Estimated by a model fitted to DFT

With ML-predicted HSE06, we obtain for a Na_i interstitial beside interstitial beryllium in zinc-blende AlAs (space group F-43m) (remark: shallow levels aren't counted) a CBM-referenced depth of ε(+3/+1) of 1.43 eV.

Calculations on a nearest-neighbor pair of C in place of one O atom and Al replacing a Ge atom in alpha-quartz GeO2 with ML-estimated HSE06 (remark: shallow levels aren't counted) yield a 0/-1 transition level relative to the CBM (downward) of 1.63 eV.